# Predictions of a model fitted to DFT for possibly hypothetical materials

Calculations on Au₅BO₄ [#13] with ML-DFT-PBEsol yield a ΔE_f of -0.54 eV atom⁻¹.

With ML-DFT-r2SCAN, we obtain for B₃S₂P [#119] (temperature: 300) an average LTC at 300 K excluding isotope scattering, from r2SCAN Boltzmann transport calculations of 173 W/(m K).

With ML-r2SCAN+rVV10, we obtain for Ta (110) on fluorite-structured CdF₂ (111) (remark: this method failed a lab check) an ideal work of separation of 1.83 J/m2.

With ML-r2SCAN+rVV10 with HSE06 band edges, we obtain for the ScF₃ (100)/RbF (100) interface, fit 2 a VBM of ScF₃ relative to RbF of -2.24 eV.

Calculations on AgCd₂InS₄ [#8] with ML-DFT-r2SCAN yield a static dielectric constant ε_0 of 10.1.

Calculations on Hf₂RuCu₃ [#194] with ML-DFT-PBEsol yield a modulus of rigidity (G) of 61 GPa.

With an ML model of the study of a defect (r2SCAN, against HSE06's band edges), we obtain for the B interstitial in orthorhombic barium titanate (remark: further charges may be stable) a defect formation energy at mid-gap under the most favorable growth conditions of -1.07 eV.

Calculations on Na₄Li₂Zr₃C₉N₁₈ [#2] with ML-r2SCANh yield an ion-clamped dielectric constant of 3.56.

Calculations on amorphous Y₂O₃-Al₂O₃-SiO₂-TiO₂ (molar ratio 45.5:17.1:30.9:6.5) with ML-DFT-HSE06 (remark: a learned potential made the glass) yield a predicted electronic gap counting tail states of 4.98 eV.

Calculations on a missing Tl atom in Tb₃TlGeSe₇ [#173] with ML-DD-RSH-CAM (remark: further charges may be stable; 4f levels left out) yield a (0/1-) defect level above the top of the valence band of 0.22 eV.

Calculations on Ba₄Th₃O₁₀ [#61] with ML-DD-r2SCANH with spin-orbit coupling yield a predicted E_g of 6.14 eV.

Calculations on Sr₃Mn₄Sb₄ [#47] with ML-r2SCAN+rVV10 yield a predicted E_g of 0.18 eV.

Calculations on C9H6O4Zn [P21/c] with ML-r2SCAN+rVV10 yield an electron band mass of 5.6 m0.

Calculations on Th₂CrCo₃Cu₄Ni₄ [#82] with ML-DFT-r2SCAN yield a predicted E_g of 0.00 eV.

With ML-DFT-HSE06, we obtain for the (100) surface of SiSe5 [C2/m] (from the bulk band edges) an E_vac − E_VBM of 5.91 eV.

Calculations on Cu₆SnGe₂S₆ [#6] with ML-DFT-HSE06 yield an ion-clamped dielectric constant of 9.5.

With ML-r2SCAN with HSE06's shift, we obtain for amorphous Sb34Hf57S9 (remark: a learned potential made the glass; this method failed a lab check) a predicted E_g (Tauc) of 2.30 eV.

Calculations on GeSb₂Te [#160] with ML-r2SCAN+rVV10 yield a K_0 of 33.9 GPa.

With ML-DFT-r2SCAN, we obtain for amorphous SiO2/HfO2 with an oxide layer of 75% Te and 25% Ti (remark: a learned potential made the glass; this method failed a lab check; the HfO2 is largely crystalline) a change in threshold voltage of -0.784 V.

Calculations on amorphous Ni35Zr48Fe17 with ML-DFT-r2SCAN (remark: a learned potential made the glass; the modulus is about 15% above a fully relaxed glass's) yield an E of 84 GPa.

With ML-r2SCAN+rVV10, we obtain for amorphous Al66Si17Ti17 oxide (remark: a learned potential made the glass) a formation energy of -3.18 eV atom⁻¹.

Calculations on the (211) surface of Sc₂Fe [#140] with ML-DFT-r2SCAN yield a workfunction of 3.24 eV.

With ML-DFT-PBEsol, we obtain for Ho₆Pa₃Ga₈Ge₃ [#44] a modulus of rigidity (G) of 57 GPa.

Calculations on the (213) surface of TiMnTa₂ [#139] with ML-DFT-r2SCAN yield a workfunction of 3.85 eV.

With ML-r2SCAN+rVV10 with HSE06 band edges, we obtain for Os (0001) on bixbyite-structured Sc₂O₃ (110) a Schottky barrier to the conduction band of 2.42 eV.

Calculations on Al on Zn's site in Li2ZnSi [P-43m] with ML-r2SCAN with HSE06 band edges (remark: further charges may be stable) yield a (1+/0) defect level above the top of the valence band of 0.38 eV.

Calculations on the (20-1) surface of La₄NiIn [#11] with ML-RPBE yield a RPBE adsorption energy of CH₃ of 0.22 eV.

With ML-DFT-r2SCAN, we obtain for ScZn₁₂ [#139] a modulus of rigidity (G) of 59 GPa.

Calculations on amorphous TeO₂-Y₂O₃ (molar ratio 94.7:5.3) with ML-DFT-r2SCAN (remark: a learned potential made the glass) yield a formation energy of -1.62 eV atom⁻¹.

Calculations on the a-SiO₂/a-HfO₂ interface with GeO_x interlayer with ML-DFT-r2SCAN (remark: a learned potential made the glass; this method failed a lab check; the HfO2 is largely crystalline) yield a change in threshold voltage of -0.060 V.

Calculations on CsKAgTaS₄ [#12] with ML-r2SCAN+rVV10, without spin-orbit coupling, averaged at 300 K, over all directions yield an average effective mass of holes of 1.89 m0.

Calculations on TaPt3 on GaN(000-1) with ML-r2SCAN with HSE06 band edges (remark: this method failed a lab check) yield a Schottky barrier to the conduction band of 1.33 eV.